According to ML-r2SCAN, VPt4Al3 (I4/mmm, No. 139) has a R(550 nm) of 53.3 %.
At the ML-r2SCAN level, Sc8AlZn3Au4 (P4/mmm, No. 123) shows a R(550 nm) of 44.7 %.
At the ML-r2SCAN level, ZrTi2Ni (P4/mmm, No. 123) shows a R(550 nm) of 57.1 %.
According to ML-r2SCAN, Ta5Mn15B8Mo4Ir12 (Cmmm) has a R(550 nm) of 56.2 %.
At the ML-r2SCAN level, Sr3Y3Ni2P6Pd8 (I4/mmm, No. 139) shows a R(550 nm) of 43.2 %.
According to ML-r2SCAN, Pd2Au5Co2 (Fm-3m) has a R(550 nm) of 62.1 %.
At the ML-r2SCAN level, CaTi2NbIn3Cu6 (P-3m1, No. 164) shows a R(550 nm) of 48.1 %.
According to ML-r2SCAN, Ta8Ni7B6 (P-6) has a R(550 nm) of 53.1 %.
According to ML-r2SCAN, ZrTa5C4 (C2/m) has a R(550 nm) of 49.6 %.
At the ML-r2SCAN level, Al4InCu2Se (P-6m2, No. 187) shows a R(550 nm) of 60.9 %.
At the ML-r2SCAN level, Ta2Ti3Ga12Mo2Pt9 (P3m1, No. 156) shows a R(550 nm) of 52.6 %.
At the ML-r2SCAN level, PdPt4Si (C2/c, No. 15) shows a R(550 nm) of 60.9 %.
At the ML-r2SCAN level, ZrPaCu2Au2 (P2/m, No. 10) shows a R(550 nm) of 53.7 %.
According to ML-r2SCAN, Zr3AuO (Cmcm) has a R(550 nm) of 55.7 %.
According to ML-r2SCAN+rVV10, TiTa2S6 (C2/m) has a R(550 nm) of 39.3 %.
According to ML-r2SCAN, ZrNiRhAu (Pmmm, No. 47) has a R(550 nm) of 63.7 %.
According to ML-r2SCAN, EuTiS3 (F-43m) has a R(550 nm) of 29.5 %.
According to ML-r2SCAN, Zr2YIn9 (P4/mmm, No. 123) has a R(550 nm) of 63.0 %.
At the ML-r2SCAN level, LaFePO (P4/nmm) shows a R(550 nm) of 39.0 %.
At the ML-r2SCAN level, La2FeIn3 (P63/mmc, No. 194) shows a R(550 nm) of 57.1 %.
According to ML-r2SCAN, ScCoTeGe (F-43m, No. 216) has a R(550 nm) of 49.0 %.
According to ML-r2SCAN, ZrSnW2N6 (P4/mmm, No. 123) has a R(550 nm) of 32.9 %.
According to ML-r2SCAN, RhCuZnSb (I-4m2, No. 119) has a R(550 nm) of 51.8 %.
According to ML-r2SCAN, Pd2InSb (Pmn21, No. 31) has a R(550 nm) of 60.2 %.
According to ML-r2SCAN, Hf2Rh5Pt (Pbam, No. 55) has a R(550 nm) of 44.1 %.
At the ML-r2SCAN+rVV10 level, LaSi4Te3 (I4/mmm) shows a R(550 nm) of 50.0 %.
According to ML-r2SCAN, Sr2NaZrO6 (P-4m2, No. 115) has a R(550 nm) of 5.3 %.
According to ML-r2SCAN, YCa2Al6 (P6/mmm) has a R(550 nm) of 55.5 %.
According to ML-r2SCAN+rVV10, Sr2CoAl (R3m, No. 160) has a R(550 nm) of 55.7 %.
At the ML-r2SCAN level, ZrRu3B2 (P6/mmm) shows a R(550 nm) of 48.7 %.
According to ML-r2SCAN, SrAl10Mg2 (Fmmm, No. 69) has a R(550 nm) of 82.3 %.
According to ML-r2SCAN, Tb4Ni3Rh (P21212, No. 18) has a R(550 nm) of 57.6 %.